Approximate values: calculated results with some random noise added.

The approximate r²SCAN (Ansatz, on a learned potential's structure, mesh ang: 32, spin orbit: True) functional places the segregation energy per point defect for the Ir Σ7(123) GB with Cl substituted at its most crowded site at about -1.22 eV.
The approximate HSE06 prediction for the E$_b$ for neutral pair from neutral constituents (positive means attraction) of the Be–Sn complex (Be$_\text{In}$–Sn$_\text{In}$) in indium phosphide is 1.70 eV.
For the 2D heterostructure GeBi$_2$Te$_4$/PtSe$_2$ (remark: this method failed a lab check: barrier for holes), approximate r²SCAN+rVV10 with HSE06 band edges gives the valence band offset (PtSe$_2$ relative to GeBi$_2$Te$_4$) as -0.9 eV.
The unrelaxed work of separation W$_{sep}$ for the Mo(100)/1L HfS$_2$ junction (remark: the sheet didn't stay whole), according to approximate r²SCAN+rVV10, is about 2.63 J/m^2.
For the E$_b$ for neutral pair from neutral constituents (positive means attraction) for the Ge–O complex (Ge$_\text{Si}$–O$_\text{i}$) in silicon, the approximate HSE06 value is -0.3 eV.
Approximate HSE06 | N on O's site in rutile SnO2 (P42/mnm) | (0/−1) charge transition level below the CBM | 0.37 eV
Question: For B incorporated on Ge or Si sites at the boundary between the Si$_{0.5}$Ge$_{0.5}$ layer and the underlying Si(111) (1.95×10¹⁴ atoms/cm²) (remark: the alloy is an ordered stand-in), what is the energy of segregation to the interface from within Si$_{0.5}$Ge$_{0.5}$ in approximate HSE06? Answer: about 0.09 eV.
If approximate r²SCAN is used for a NbY gate on a-SiO$_2$ (remark: a learned potential made the glass), the resulting unrelaxed work of separation is 2.99 J/m^2.
Turning to the Zn$_{0.0625}$Cd$_{0.9375}$Se–Hg$_{0.6875}$Cd$_{0.3125}$Se heterointerface, (001) orientation, at the in-plane lattice constant of Zn$_{0.0625}$Cd$_{0.9375}$Se, the approximate HSE06 + SOC conduction band offset (Hg$_{0.6875}$Cd$_{0.3125}$Se relative to Zn$_{0.0625}$Cd$_{0.9375}$Se) amounts to -0.95 eV.
Evaluating the E$_b$ for neutral pair from neutral constituents (positive means attraction) for the C–Ti complex (C$_\text{O}$–Ti$_\text{In}$) in bixbyite indium oxide (No. 206) with approximate HSE06 gives about 0.89 eV.
For the N–S complex (N$_\text{O}$–S$_\text{O}$) in monoclinic hafnium oxide (No. 14) (remark: N_O–S_O(+7) has rearranged away from the named sites; N_O–S_O(+7) may not be converged; N_O–S_O(+5) may not be converged; a level of N_O–S_O may be missing), approximate PBE0 gives the (+7/+5) charge transition level above the VBM as about 1.98 eV.
The energy for Ga-site substitution in the GaAs interior with respect to the main interfacial site that approximate HSE06 assigns to Mg_Al or Mg_Ga at the Al$_{0.5}$Ga$_{0.5}$As/GaAs(001) interface (1.56×10¹⁴ atoms/cm²) is -0.02 eV.
For the C–Y complex (C$_\text{N}$–Y$_\text{Al}$) in aluminum nitride, the approximate HSE06 (+3/0) charge transition level above the VBM is 1.1 eV.
For Mo interstitial migration in disilicon dinitride oxide (No. 36, orthorhombic, q=+2, unpaired electrons: 4), approximate HSE06 gives the migration energy barrier along the [0 0 1] direction as about 0.79 eV.
For reference, the approximate r²SCAN change in the band discontinuities ΔE$_v$ and ΔE$_c$ (Al$_{0.25}$Ga$_{0.75}$N minus GaN) for Sc_Al or Sc_Ga at the Al$_{0.25}$Ga$_{0.75}$N/GaN(0001) interface (0.95×10¹⁴ atoms/cm²) is about -0.02 eV.
